Cu3Al(001) (Pmmn)/PtSn(10-11) (P6_3/mmc) junction by ML-r²SCAN+rVV10 → contact potential difference (CPD) -0.13 eV
Mg2TaBe3As3N2 (P-1) by ML-r2SCAN → predicted band gap with SOC 0.29 eV
Fe(110) (Im-3m)/In4Te3(010) (Pnnm) junction by ML-r²SCAN+rVV10 → minimum distance across the interface d_min 2.58 angstrom
MgCuAgSnS4 (P-1) by ML-r2SCAN → integrated intensity of the strongest infrared absorption band 361 km/mol